Surrogate-model predictions for real and hypothetical materials:

## Sn2Sc6B(111) (Fm-3m)
ML-r²SCAN results
E_surf: 1.20 J/m^2

## film of orthorhombic AgCu2PS4 (010) on cubic TbNiSb (110)
ML-r2SCAN+rVV10 with HSE06 band edges results
remark: 4f levels left out
barrier height for holes going from the film to the substrate: -1.02 eV

## Ba2YTaO6 (barium yttrium tantalate) (I4/m)
ML-r²SCAN results
r2SCAN electronic dielectric constant: 4.27

## amorphous Mg24.3Si14.7La2.9O58.1
ML-r²SCAN results
remark: a learned potential made the glass
predicted E_g including tail states: 4.18 eV

## Mg3Hf4Co4Au3Sb7 (R3)
ML-r²SCAN results
shear modulus G: 63 GPa

## monolayer WSe2 on Cu(111)
ML-r2SCAN+rVV10 with HSE06 band edges results
remark: this method failed a lab check
electron injection barrier: 0.65 eV

## GaN (gallium(III) nitride) (Amm2), (001) face
ML-r²SCAN results
VBM depth below vacuum: 5.96 eV

## CuPt(210) (Pm-3m)
ML-r²SCAN results
electron work function: 5.02 eV

## TaFeAg (Pnma), neutral Ag vacancy, Ag-rich
ML-r²SCAN results
E_f: 1.00 eV

## Co2La8Ca(201) (C2/m)
ML-r²SCAN results
electron work function: 2.69 eV

## Rb4K7CsH12 (Pm)
ML-r2SCAN+rVV10 results
hole effective mass: 2.02 m_e

## AlAu6Se2 (C2)
ML-r²SCAN results
bulk modulus B: 69 GPa

## amorphous La14.4Al12.9Si9.1Ti1.5O62.1
an ML model of a learned potential results
density (d): 4.27 g cm⁻³

## NiZn2Al4Sm2RbSe12 (Pna21)
ML-r²SCAN results
hole effective mass: 8.4 m_e

## Pt9Fe2Mg(113) (P4/mmm)
ML-r²SCAN results
electron work function: 5.06 eV

## C15H21Br3 (R3)
ML-HSE results
predicted electronic band gap: 5.24 eV

## film of monoclinic Y2MoO6 (010) on orthorhombic TlF3 (010)
ML-r2SCAN+rVV10 with HSE06 band edges results
barrier height for holes going from the film to the substrate: 2.42 eV

## Ga3Co4Ge (P4/mmm)
ML-r²SCAN results
E_f: -0.11 eV atom⁻¹

## Rh3S8 (R-3)
ML-r²SCAN results
E_f: -0.50 eV atom⁻¹

## GeTe (germanium monotelluride) (Pnma), (100) face
ML-r2SCAN+D3 results
VBM depth below vacuum: 4.54 eV

## a-Si0.6Hf0.4O2/Ge heterojunction
ML-r2SCAN with hybrid band edges results
remark: a learned potential made the glass; this method failed a lab check
conduction band offset (barrier for electrons): 3.72 eV

## Pd3Cu on amorphous SiO2
ML-r²SCAN results
remark: a learned potential made the glass; this method failed a lab check
effective work function (EWF): 4.73 eV

## amorphous GeTeSe (atomic ratio Ge:Te:Se = 17:71:12)
ML-r2SCAN with HSE06's shift results
remark: a learned potential made the glass; this method failed a lab check
predicted band gap energy by the Tauc method: 0.68 eV

## amorphous Hf29W3.2O67.7
ML-r2SCAN+rVV10 results
remark: a learned potential made the glass
E-modulus: 129 GPa

## InAlAs (25% In)/GaAsP (12.5% P) interface, strained to GaAs (110)
ML-HSE06 + SOC results
remark: this method failed a lab check
barrier height for electrons going from the first layer to the second layer: -0.05 eV

## Hf3CaBaO8 (C2/m)
ML-r²SCAN results
hole effective mass: 2.92 m_e

## Ge(TeO3)2 (P21/c), interstitial H
ML-r2SCAN with HSE06 band edges results
remark: further charges may be stable
acceptor ionization energy (0/−1): 4.03 eV

## In2BaSe4 (I4/m)
ML-r2SCAN+rVV10 results
conduction-band effective mass: 0.29 m_e

## amorphous Si22P5.8Y3.4Ca2.7O66.2
ML-r²SCAN results
remark: a learned potential made the glass
zero-frequency dielectric constant: 5.50

## V8AsTe (C2/m)
ML-r²SCAN results
E_f: -0.24 eV atom⁻¹

## VCu3 (I4/mmm)
ML-r²SCAN results
room-temperature resistivity: 22.5 μΩ·cm

## Sc8Ge2Sb5As8O (Fm-3m)
ML-r2SCAN+rVV10 results
E_f: -1.05 eV atom⁻¹